Estimates only: a machine-learned model predicted what each named method would give, and no value below is a calculation or measurement. Some random noise has been added.

The table lists the surrogate HSE06 hybrid DFT E_bind (positive = bound) for neutral pair from neutral constituents for a substitutional yttrium impurity neighboring manganese at an interstitial site (Y(Si)–Mn(i)) in Si-I as about 1.8 eV.
Surrogate HSE06 hybrid DFT sequential binding energy (energy with which the preformed neutral cluster holds one further neutral interstitial) for interstitial W held at the N3V complex in α-germanium: 4.3 eV.
With exchange and correlation described by surrogate HSE06 hybrid DFT, the complex binding energy (neutral defects, positive means attraction) for a complex of interstitial Pd and Li on the Ge site in zinc-blende SiGe (ordered mixed crystal) is 3.8 eV.
Next is the Zr_i defect held at a single Zn4V defect in Ge (remark: all defects neutral), where surrogate HSE06 hybrid DFT puts the interstitial trapping energy at 2.03 eV.
